Surrogate-model predictions for known or invented materials (not calculations):

When the (10-10) surface of Sc3CuSnS7 (space group P63) is calculated with ML-r2SCAN+rVV10, the energy of filled surface states above the top of the valence band is 0.184 eV.
When the Rh-Zn-Hf compound Rh2ZnHf (space group Pmma, no. 51) is calculated with ML-r2SCAN, the negative of the ratio of the real to the imaginary part of the permittivity at 633 nm is 0.02.
When Sr2NiPt3Si4 (space group P-4m2) is calculated with ML-r2SCAN, the opaque-surface solar absorptance α_sol is 35.7 %.
When Mg3Cu2HgAs2O8 (space group P2_1, no. 4) is calculated with ML-r2SCAN, the largest longitudinal component of the piezoelectric stress tensor in any direction is 0.46 C/m2.
We ran ML-r2SCAN on Ge2As3 (space group C2/c, no. 15) and found that its predicted minimum direct energy gap is 0.78 eV.
We ran ML-r2SCAN+rVV10 on lead tungsten telluride (PbWTe3) (space group Pnma, no. 62) and found that its ε2^inter(0.5 eV) is 14.4.
We ran ML-r2SCAN on lithium tin oxide (Li8SnO6) (space group R-3, no. 148) and found that its minimum lattice thermal conductivity is 2.18 W/m·K.
When NH4PbBr3 (space group Pnma, no. 62) is calculated with ML-HSE06, the predicted minimum direct energy gap is 3.81 eV.
When CsKSr2Be2F10 (space group P-1) is calculated with ML-HSE06, the index of refraction is 1.421.
We ran ML-r2SCAN+rVV10 on a La(111) coating on GaN(10−10) (remark: this method failed a lab check) and found that its θc is 2 deg.
When Sr6Si3Te4Ir2Pt3 (space group R3m, no. 160) is calculated with ML-r2SCAN+rVV10, the ε2^inter(2 eV) is 9.2.
When NH4PbCl3 (space group P2, no. 3) is calculated with ML-r2SCAN+rVV10 shifted to the HSE06 gap, the optical absorption coefficient for vertical transitions at a wavelength of 589 nm is 0.0 per μm.